# A fitted model's guesses for possibly hypothetical materials

We ran ML-r²SCAN + SOC on Ag2Ca(SeO3)2 (C2/m, monoclinic) and found that its valence-band spin-splitting coefficient α is 0.0000 eV Å.